Approximate values from a learned model for materials that may not exist (not calculations):

crystal; method; remark; hole barrier from the first layer into the second [eV]
interface of AlAs₁₋ₓSbₓ (x = 0.75) with InₓAl₁₋ₓAs (x = 0.75), strained to InAs (001); ML-HSE06 + SOC; this method failed a lab check; 0.2
interface of AlₓGa₁₋ₓAs (x = 0.0625) with GaN, strained to GaP (001); ML-HSE06 + SOC; this method failed a lab check; 0.9
interface of GaSb with AlAs₁₋ₓSbₓ (x = 0.75), strained to AlAs₀.₃₇₅Sb₀.₆₂₅ (001); ML-HSE06 + SOC; this method failed a lab check; 0.7
In0.1875Al0.8125As0.3125P0.6875/In0.5625Ga0.4375P on GaAs(001); ML-HSE06 + SOC; this method failed a lab check; -0.2
In0.75Al0.25As0.375Sb0.625/In0.375Al0.625Sb on AlP(001); ML-HSE06 + SOC; this method failed a lab check; 0.0
AlAs/In0.1875Al0.8125P on AlAs0.5625P0.4375(001); ML-HSE06 + SOC; this method failed a lab check; 0.4
interface of AlP₁₋ₓSbₓ (x = 0.75) with AlₓGa₁₋ₓSb (x = 0.5625), strained to Zn₀.₆₂₅Cd₀.₃₇₅Se (001); ML-HSE06 + SOC; this method failed a lab check; -0.5
interface of In₀.₇₅Ga₀.₂₅As₀.₈₁₂₅Sb₀.₁₈₇₅ with AlP, strained to GaAs (001); ML-HSE06 + SOC; this method failed a lab check; 1.4